Machine-learning estimates for real and hypothetical materials (not first-principles results)

| Compound | Symmetry | Functional | Clamped-ion dielectric permittivity ε(∞) |
|---|---|---|---|
| BaLaMnO4 | Pnma | ML-HSE06 | 4.5 |
| CdZr4(NO4)6 | R-3 | ML-r²SCAN | 3.0 |
| BiInSb2O8 | P-1 | ML-r²SCAN | 4.7 |
| Ni(OCN)2 | C2/m | ML-r²SCAN+rVV10 and HSE06 | 3.3 |